Properties predicted by machine learning for possibly hypothetical materials (not simulated directly)

Mg6Zn2In [Immm]; ML-r²SCAN; formation energy: -0.05 eV per atom
Y5Mg [P4/mmm]; ML-r²SCAN; formation energy: 0.00 eV per atom